Values estimated by a neural network for possibly hypothetical materials (not first-principles results).

Calculations on Sr8Ga10SeO21 in I4/mmm with ML-HSEsol yield a predicted band gap of 1.61 eV.

With ML-DD-RSH-CAM with spin-orbit coupling, we obtain for HgIn2S4 in I-4 a predicted band gap of 2.47 eV.

Calculations on As₇₁S₈Te₂₁ glass with ML-r²SCAN with HSE06's shift (remark: a learned potential made the glass; this method failed a lab check) yield a predicted Tauc gap of 0.76 eV.

With ML-r²SCAN+U, we obtain for NaCd₃CuB₆O₁₄ in P321 a predicted band gap of 0.98 eV.

With ML-r²SCAN+rVV10, we obtain for double-layer Cd(SH)₂ (remark: this method failed a lab check) a work of separation of 0.301 J/m².

Calculations on In₀.₁₂₅Ga₀.₈₇₅As₀.₆₂₅Sb₀.₃₇₅/Si₁₋ₓGeₓ (x = 0.375), pseudomorphic on InP(001) with ML-HSE06 + spin-orbit coupling (remark: this method failed a lab check) yield an electron barrier from the first layer into the second of -0.26 eV.

Calculations on a Sr₃InP₃(131) slab in Cmce (from the bulk band edges) with ML-HSE06 yield an ionization energy of 3.74 eV.

With ML-r2SCAN, we obtain for InGeSbTe₇MoO₅ in P-1 a static permittivity of 21.7.

With an ML model of a dielectric-dependent hybrid + spin-orbit coupling, we obtain for lead titanate/BaₓSr₁₋ₓHfO₃ (x = 0.5), pseudomorphic on PrScO₃(001) (remark: this method failed a lab check) a hole barrier from the first layer into the second of 1.52 eV.

Calculations on β-(AlₓGa₁₋ₓ)₂O₃ (x = 0.125)/β-Ga₂O₃, pseudomorphic on β-Al₁.₂₅In₀.₅Ga₀.₂₅O₃(001) with an ML model of a dielectric-dependent hybrid + spin-orbit coupling (remark: this method failed a lab check) yield an electron barrier from the first layer into the second of -0.18 eV.

Calculations on Li₂V₂Si₈W₆O₃₁ in P1 with ML-r²SCANh yield a predicted band gap of 1.50 eV.

Calculations on the Ta–Ti antisite pair in TiTaC₂ in P4/mmm (charge: 0) with ML-r2SCAN yield an energy to exchange two nearby atoms of 0.01 eV.

With ML-r2SCAN, we obtain for the YIr₂/cadmium selenide (0001) interface an interface energy of -0.14 J/m².

Calculations on amorphous La56Mg44 oxynitride with 65% N with ML-r²SCAN+rVV10 (remark: a learned potential made the glass) yield a formation energy of -1.87 eV/atom.

With ML-r²SCAN+rVV10, we obtain for a film of rhombohedral lanthanum aluminate (0001) on thulium(10-10) (remark: this method failed a lab check) a work of separation of 2.14 J/m².

With ML-LDA, we obtain for La₂MnIr₃Sb₄ in P-4m2 an energy of formation of -0.64 eV/atom.